compound, symmetry, system, method, E_form [eV]
BaSi4O9, Ama2, "V_{O} (q = 0) center, O-rich", ML-r2SCAN+U, 5.66
RbYMo2O8, P-3m1, "V_{O} (q = 0) center, O-rich", ML-HSE06, 5.26